Estimates for ideal, clean interfaces

Calculations on the Im-3m Ta(110)/Ibam V<sub>6</sub>Si<sub>5</sub>(011) interface with ML-estimated r2SCAN+rVV10 yield a work of separation of 4.31 J m⁻².

Calculations on the Im-3m Li(100)/Fm-3m BaSe(100) interface with ML-estimated r2SCAN+rVV10 (remark: this method failed a lab check: work of separation) yield a work of separation of 0.48 J m⁻².

Calculations on the P-3m1 MgBe<sub>2</sub>N<sub>2</sub>(10-11)/P4/nmm ThOS(001) interface with ML-estimated r2SCAN+rVV10 yield a work of separation of 0.55 J m⁻².

Calculations on the I4<sub>1</sub>/amd WB(001)/Pm-3m YAg(100) interface with ML-estimated r2SCAN+rVV10 yield a work of separation of 3.69 J m⁻².